Approximate values from a learned model.

[an ML model of the study of adsorption in HSE06 (starting from r2SCAN's structures)] Mg4Al6O13 [I-43m], (310) surface: adsorption energy of N2 by HSE06 = 1.3 eV
[ML-HSEsol] rhombohedral V2Fe3Ge2 [R3m] (remark: without LO-TO splitting): top optical phonon = 344 cm-1
[ML-DFT (r2SCAN)] KLiCrO4 [C2/m]: hole mass = 7 m_e
[ML-HSE06 with spin-orbit coupling where it matters, over all directions] La2CuAlSe5 [Cmc21], carriers: electrons: mean electron mass = 0.6 m_e